rhombohedral NaCd₃Sn₃Pb₂(112̄3) slab (space group R3m)
functional: ML-r²SCAN+rVV10
E_vac − EF: 3.93 eV

monoclinic Ag₂In₂SeS₃ (space group C2), Sr-on-Ag substitution
functional: ML-HSE06
remark: further charges may be stable
(+/0) thermodynamic transition level above the valence band edge: 1.35 eV

In₂₁Ga₁₀S₆₁Se₈ glass
functional: ML-r²SCAN+rVV10
remark: a learned potential made the glass
formation energy per atom: -0.46 eV atom⁻¹

monoclinic C₁₆H₁₂N₈Zn (space group C2/c)
functional: ML-r²SCAN+rVV10
remark: without LO-TO splitting
highest phonon wavenumber at q = 0 (without LO–TO splitting): 3327 cm-1

orthorhombic Zn₃Fe₂O₆ (space group Pmm2), O vacancy (V_{O}) diffusion, ion charge: -2, path: the easiest
functional: ML-HSE06 on a learned potential's paths
barrier height for migration: 1.00 eV

VNi₂Ga on top of diamond(111)
functional: ML-r²SCAN with HSE06 band edges
remark: this method failed a lab check
φBn: 4.08 eV

NiNd2O4 (space group Pnma), at 300 K
functional: ML-r2SCAN
lattice thermal conductivity without isotope scattering: 2.76 W/(m K)

Hf2Sc2TaCN4 (space group P63/mmc)
functional: ML-r2SCAN
predicted electronic band gap: 0.00 eV

monoclinic Sc₅SiSe₅(1 1 0) slab (space group C2/m)
functional: ML-r²SCAN+rVV10
E_vac − EF: 3.94 eV

RuSr gate electrode on Al₂O₃, with 7 O/nm² at the interface
functional: ML-r2SCAN
remark: a learned potential made the glass; this method failed a lab check
EWF: 3.37 eV

hexagonal Ti₁₀Al₃Ge₉Au₃ (space group P6̄)
functional: ML-HSE06
predicted electronic band gap: 0.00 eV

C28H30O2S2 (space group P-1), S on H's site
functional: ML-r²SCAN with HSE06 band edges
remark: further charges may be stable
(0/-) thermodynamic transition level above the valence band edge: 2.54 eV

cubic Fe₇PtTe₂ (space group Fm3̄m)
functional: ML-r2SCAN
compression modulus: 101 GPa

Tb5Be2Si3Pd10 (space group I4/mmm)
functional: ML-r2SCAN
shear modulus G: 49 GPa

Cu2HfTe2Se (space group C2/m), Sc on Hf's site
functional: ML-r²SCAN with HSE06 band edges
remark: further charges may be stable
(0/-) thermodynamic transition level above the valence band edge: 0.00 eV

Si₀.₅₄Al₀.₄₆O₁.₅₁₇N₀.₁₆₉ glass
functional: an ML model of a learned potential
mass per unit volume: 2.57 g/cm³